Surrogate-model predictions

Q: What does estimated HSE give for Li on Al's site next to a vacancy of O in alpha-Al2O3 (R-3c)?
A: The Eb (Li_Al^{2-} + Va_O^{2+} -> (Li_Al-Va_O)^{0}, isolated defects minus complex) is 2.62 eV.

Task: estimate the ML-estimated HSE result for the F–Sn complex (F_O–Sn_La) in A-type La2O3.
Answer: Eb (F_O^{1+} + Sn_La^{1+} -> (F_O-Sn_La)^{2+}, isolated defects minus complex) 0.1 eV

Q: What does ML-estimated HSE give for the Re–F complex (Re_Hf–F_i) in monoclinic HfO2?
A: The Eb (Fermi level in the middle of the gap, isolated defects minus complex) is 0.36 eV.

Q: What does ML-predicted HSE give for interstitial Cl next to interstitial O in wurtzite GaN (P63mc)?
A: The Eb (Fermi level in the middle of the gap, isolated defects minus complex) is 0.94 eV.

Task: estimate the ML-predicted HSE result for the Li–Li complex (Li_i–Li_i) in zinc-blende CdTe (F-43m, #216).
Answer: Eb (neutral defects, isolated defects minus complex) -0.29 eV

Task: estimate the surrogate HSE result for the In–K complex (In_Ge–K_i) in α-Ge.
Answer: Eb (In_Ge^{1-} + K_i^{1+} -> (In_Ge-K_i)^{0}, isolated defects minus complex) 0.43 eV

Q: What does ML-predicted HSE give for the B–Cl complex (B_C–Cl_i) in diamond (C)?
A: The Eb (B_C^{1-} + Cl_i^{1+} -> (B_C-Cl_i)^{0}, isolated defects minus complex) is 2.01 eV.

Q: What does estimated HSE give for the I–Ta complex (I_N–Ta_B) in h-BN (P63/mmc, #194)?
A: The Eb (neutral defects, isolated defects minus complex) is 2.53 eV.

Task: estimate the estimated HSE result for the As–Si complex (As_F–Si_Ca) in fluorite CaF2.
Answer: Eb (neutral defects, isolated defects minus complex) 6.76 eV

Q: What does ML-HSE give for the Na–Na complex (Na_Hf–Na_Zr) in ordered Hf0.5Zr0.5O2 (Pc, #7) (an ordered alloy)?
A: The Eb (Na_Hf^{1+} + Na_Zr^{1+} -> (Na_Hf-Na_Zr)^{2+}, isolated defects minus complex) is 1.07 eV.

Task: estimate the estimated HSE result for the Cl–Sb complex (Cl_O–Sb_Ti) in tetragonal SrTiO3.
Answer: Eb (Fermi level at the host's own trapped hole's level, isolated defects minus complex) -0.21 eV

Q: What does estimated HSE give for the Cu–Si complex (Cu_Ge–Si_Ge) in α-quartz GeO2?
A: The Eb (neutral defects, isolated defects minus complex) is 0.41 eV.

Task: estimate the ML-estimated HSE result for the Cd–Fe complex (Cd_Ga–Fe_Ga) in cubic GaAs.
Answer: Eb (neutral defects, isolated defects minus complex) 0.21 eV

Q: What does estimated HSE give for Cl on N's site next to interstitial Cr in wurtzite AlN (P63mc)?
A: The Eb (neutral defects, isolated defects minus complex) is 1.1 eV.

Q: What does surrogate HSE give for the Sb–Sn complex (Sb_Si–Sn_Si) in β-Si3N4?
A: The Eb (neutral defects, isolated defects minus complex) is 0.05 eV.

Task: estimate the ML-estimated HSE result for the W–F complex (W_Ge–F_i) in zinc-blende Si0.5Ge0.5 (an ordered alloy).
Answer: Eb (Fermi level at the conduction band minimum, isolated defects minus complex) 0.48 eV

Q: What does ML-predicted HSE give for the As–Se complex (As_O–Se_N) in Si2N2O (Cmc21, #36)?
A: The Eb (As_O^{1+} + Se_N^{1+} -> (As_O-Se_N)^{2+}, isolated defects minus complex) is -0.13 eV.

Q: What does surrogate HSE give for the vacancy–Na complex (Va_O–Na_i) in rhombohedral LaAlO3?
A: The Eb (Va_O^{2+} + Na_i^{1+} -> (Va_O-Na_i)^{3+}, isolated defects minus complex) is -0.06 eV.

Q: What does surrogate HSE give for the Ga–Hf complex (Ga_Mo–Hf_Mo) in 2H-MoS2 (P63/mmc, #194)?
A: The Eb (Fermi level at the valence band maximum, isolated defects minus complex) is 0.42 eV.

Task: estimate the ML-estimated HSE result for the complex formed by a Cu atom occupying a B lattice site and a Sn atom occupying a B lattice site in cubic BAs (#216).
Answer: Eb (Fermi level at the conduction band minimum, isolated defects minus complex) 0.69 eV

Q: What does ML-HSE give for F on O's site next to Hf on Zn's site in wurtzite ZnO (P63mc)?
A: The Eb (Fermi level at the valence band maximum, isolated defects minus complex) is -1.19 eV.

Task: estimate the ML-predicted HSE result for the Sr–vacancy complex (Sr_Zn–Va_In) in InGaZnO4 (P2/m, #10) (an ordered alloy).
Answer: Eb (Fermi level in the middle of the gap, isolated defects minus complex) 0.53 eV

Task: estimate the ML-estimated HSE result for the S–Ti complex (S_P–Ti_In) in zinc-blende InP.
Answer: Eb (Fermi level at the conduction band minimum, isolated defects minus complex) 0.13 eV

Q: What does ML-HSE give for F on O's site next to interstitial Be in rutile TiO2 (P42/mnm)?
A: The Eb (F_O^{1+} + Be_i^{2+} -> (F_O-Be_i)^{3+}, isolated defects minus complex) is -0.04 eV.

Task: estimate the ML-HSE result for the O–Cu complex (O_C–Cu_i) in 4H-SiC (P63mc, #186).
Answer: Eb (Fermi level at the valence band maximum, isolated defects minus complex) -0.93 eV

Q: What does ML-HSE give for the Ca–Sn complex (Ca_Ga–Sn_Ga) in β-Ga2O3 (C2/m, #12)?
A: The Eb (Ca_Ga^{0} + Sn_Ga^{1+} -> (Ca_Ga-Sn_Ga)^{1+}, isolated defects minus complex) is 0.14 eV.

Task: estimate the surrogate HSE result for As on Y's site next to W on Y's site in cubic Y2O3 (Ia-3).
Answer: Eb (neutral defects, isolated defects minus complex) 1.3 eV

Q: What does ML-HSE give for the Ag–vacancy complex (Ag_Zr–Va_Zr) in monoclinic ZrO2 (P21/c, #14)?
A: The Eb (Ag_Zr^{3-} + Va_Zr^{0} -> (Ag_Zr-Va_Zr)^{3-}, isolated defects minus complex) is 0.98 eV.

Q: What does ML-estimated HSE give for the C–H complex (C_W–H_i) in 2H-WSe2?
A: The Eb (neutral defects, isolated defects minus complex) is 1.9 eV.

Task: estimate the ML-estimated HSE result for P on Si's site next to interstitial Fe in diamond cubic Si (Fd-3m).
Answer: Eb (P_Si^{1+} + Fe_i^{0} -> (P_Si-Fe_i)^{1+}, isolated defects minus complex) -0.01 eV

Task: estimate the estimated HSE result for the Ag–H complex (Ag_Si–H_i) in alpha-quartz SiO2 (P3221, #154).
Answer: Eb (neutral defects, isolated defects minus complex) 6.39 eV

Q: What does ML-HSE give for the P–H complex (P_O–H_i) in α-BeO?
A: The Eb (neutral defects, isolated defects minus complex) is 5.94 eV.